Output of a DFT surrogate (not first-principles results).

According to ML-r²SCAN+rVV10, a film of V(110) on diamond-structured C(110) (remark: this method failed a lab check) has an ideal work of separation (W_sep) of 6.10 J m⁻².
According to ML-r²SCAN, Ca2AuSi2 (Immm, No. 71) has a Drude plasma frequency of 3.58 eV.
At the ML-r²SCAN+U+rVV10 level, Ra3CoNb2O9 (P-3m1, No. 164) shows a shear elastic modulus of 78 GPa.
At the ML-r²SCAN+rVV10 level, Tl5BrF4 (R-3m, No. 166) shows an electron band mass of 0.42 mₑ.
According to ML-r²SCAN, a crystalline Nb3Re electrode on amorphous Al2O3 (remark: a learned potential made the glass) has an unrelaxed Wad of 3.09 J m⁻².
At the ML-r²SCAN+rVV10 with HSE06 band edges level, niobium substituting for tungsten (Nb_W) in WMoTe2Se2 (P-6m2, No. 187) (in the growth that favours it most) (remark: further charges may be stable) shows a ΔHf (EF = E_VBM + Eg/2) of -0.18 eV.
According to ML-r²SCAN+rVV10, a film of K(110) on polar orthorhombic hafnia-structured ZrO2(100) (remark: this method failed a lab check) has an ideal work of separation (W_sep) of 0.61 J m⁻².
According to ML-r²SCAN+D3, As–Te–Se glass (22 at.% As, 54 at.% Te and 24 at.% Se) (remark: a learned potential made the glass) has an estimated Eg excluding tail states of 1.06 eV.
According to ML-r²SCAN, SrScIr4 (F-43m, No. 216) has a formation energy per atom of -0.53 eV/atom.
At the ML-r²SCAN level, Be5Au on AlP(001) shows a specific interfacial energy of 1.05 J m⁻².
At the ML-r²SCAN with hybrid band edges level, Si with an amorphous Si0.2Zr0.8O2 overlayer (remark: a learned potential made the glass; this method failed a lab check) shows an electron injection barrier of 1.31 eV.
At the ML model of a dielectric-dependent hybrid + spin-orbit coupling level, SrZrO3/YLuO3 on NdScO3(001) (remark: this method failed a lab check) shows a CBO (YLuO3 relative to SrZrO3) of 1.45 eV.
According to ML-r²SCAN+rVV10, a dilute La impurity in gold (Au) (R-3m, No. 166) has a heat of solution with respect to the pure elemental solute of -1.93 eV.
At the ML-r²SCAN level, a Sc4NiPd2Zn(0001) slab (R-3m, No. 166) shows a workfunction of 3.33 eV.
According to ML-r²SCAN+rVV10, SbBi3 (Pm, No. 6) (remark: without LO-TO splitting) has an ω_max(Γ) of 133 cm^-1.
According to ML-r²SCAN, La2Cu3GaSn4 (P-4m2, No. 115) has an estimated bandgap of 0.00 eV.
According to ML-HSE, N on Se's site in RbAgSe4 (P212121) (remark: further charges may be stable) has a (+/0) donor level above the valence band of 0.33 eV.
According to ML-r²SCAN+rVV10 with HSE06 band edges, BeTe(110) (F-43m) covered by Cu3Sn(001) (Pmmn) (remark: this method failed a lab check) has a ΦBn of 1.50 eV.
At the ML-r²SCAN level, an Y6Se2Te(10-3) slab (P21/c, No. 14) shows an E_surf of 0.86 J m⁻².
According to ML-DD-RSH-CAM, iodine substituting for selenium (I_Se) in BiRuSe (P21/c, No. 14) (remark: further charges may be stable) has a (+/0) donor level above the valence band of 0.84 eV.
According to ML-r²SCAN, amorphous Sc54As46 oxide (remark: a learned potential made the glass) has an estimated electronic band gap taking tail states into account of 3.76 eV.
According to ML-r²SCAN, Na6Pd3Pt2Se4O21 (C2/m, No. 12) has an electron band mass of 3.6 mₑ.
According to ML-r²SCAN+rVV10, NbBMgOx glass (Nb:B:Mg = 73:15:12) (remark: a learned potential made the glass) has a Young's modulus of elasticity of 69 GPa.
At the ML-r²SCAN+U+rVV10 level, K2TlVCl6 (P-1, No. 2) shows an electron band mass of 9.9 mₑ.
According to ML-r²SCAN+rVV10, SnSe2 monolayer on a Cd(0001) electrode has a work per unit area to rigidly separate the interface of 0.67 J m⁻².
According to ML-r²SCAN, amorphous Sc56B17Co17W10 (remark: a learned potential made the glass) has a formation energy of -0.04 eV/atom.
According to ML-r²SCAN+rVV10 with HSE06 band edges, GeSe monolayer on a Ta2Se electrode (remark: this method failed a lab check) has a ΦBn of 0.68 eV.
According to ML-r²SCAN+rVV10 with HSE06 band edges, CdBr2(0001) (P63mc) [4H polytype] deposited on AlN(10-10) (P63mc) has a VBO (CdBr2 relative to AlN) of -1.39 eV.
According to ML-r²SCAN, a largely disordered Be3Ni electrode on amorphous Al2O3 (remark: a learned potential made the glass) has an unrelaxed Wad of 2.95 J m⁻².
At the ML-r²SCAN+rVV10 level, TiTaBiOx glass (Ti:Ta:Bi = 47:44:9) (remark: a learned potential made the glass) shows a density (d) of 6.32 g/cm^3.
At the ML-r²SCAN level, amorphous SiO2/HfO2 with a mixed-oxide dipole layer (75% P, 25% U) (remark: a learned potential made the glass; this method failed a lab check; the HfO2 is largely crystalline) shows a threshold voltage shift of -0.533 V.
At the ML-r²SCAN level, MgTa2N4 (Cmcm, No. 63) shows an αV/3 at room temperature of 9.6 10⁻⁶/K.